Machine-learning estimates, not calculations

formula, theory, remark, work of separation (WoS) [J/m^2]
I4/mcm TiSb2(101) on C2/m TaAs2(20-1), ML-r2SCAN+rVV10, -, 1.8
cubic Cu(111)/orthorhombic NiSb2(010) stack, ML-r2SCAN+rVV10, -, 1.8
hexagonal LaSeF(10-12)/rhombohedral KSmS2(0001) stack, ML-r2SCAN+rVV10, -, 0.4
hexagonal YSi2(10-11)/hexagonal Ti2AlN(0001) stack, ML-r2SCAN+rVV10, -, 3.6
hexagonal Ta2GaC(0001)/hexagonal Cd(0001) stack, ML-r2SCAN+rVV10, -, 3.4
tetragonal YSi2(103)/hexagonal SrAgP(10-10) stack, ML-r2SCAN+rVV10, this method failed a lab check: work of separation, 0.9
trigonal Ta2C(0001)/tetragonal AuBr(001) stack, ML-r2SCAN+rVV10, this method failed a lab check: work of separation, 1.8
P4/nmm TaMoN(001) on P-62m TaN(10-11), ML-r2SCAN+rVV10, -, 2.4
orthorhombic WTe2(001)/hexagonal Zr(10-10) stack, ML-r2SCAN+rVV10, -, 1.7
trigonal SrMg2Sb2(0001)/cubic GaAs(100) stack, ML-r2SCAN+rVV10, -, 0.9
monoclinic NbSb2(20-1)/tetragonal MoO2(100) stack, ML-r2SCAN+rVV10, -, 0.7
P63/mmc VP(10-10) on P-421m AgYTe2(001), ML-r2SCAN+rVV10, this method failed a lab check: work of separation, 0.8
hexagonal Co(0001)/hexagonal BaAg5(10-10) stack, ML-r2SCAN+rVV10, -, 2.1
cubic AuZn(111)/tetragonal TaNi2(110) stack, ML-r2SCAN+rVV10, -, 3.3
cubic TiIr3(110)/tetragonal AuBr(001) stack, ML-r2SCAN+rVV10, this method failed a lab check: work of separation, 1.1
hexagonal CuS(0001)/hexagonal MoSe2(0001) stack, ML-r2SCAN+rVV10, this method failed a lab check: work of separation, 0.5
tetragonal IrO2(100)/cubic ThSe(100) stack, ML-r2SCAN+rVV10, -, 4.5
cubic RhSi(110)/cubic Pd16S7(110) stack, ML-r2SCAN+rVV10, -, 3.1
P63mc CdBr2(0001) on Pnma SrGd2O4(001), ML-r2SCAN+rVV10, -, 0.3
Immm Na2PtO2(010) on Fm-3m MnO(100), ML-r2SCAN+rVV10, -, 1.4
tetragonal AlInAs2(112) [zincblende (110)]/orthorhombic BiInO3(100) stack, ML-r2SCAN+rVV10, -, 1.5
Pm-3m HoRh(111) on R-3m NaHoS2(0001), ML-r2SCAN+rVV10, this method failed a lab check: work of separation, 1.3
cubic CoSi(110)/cubic YB12(110) stack, ML-r2SCAN+rVV10, -, 3.1
Pm-3m KMgF3(110) on F-43m InSb(110), ML-r2SCAN+rVV10, -, 0.4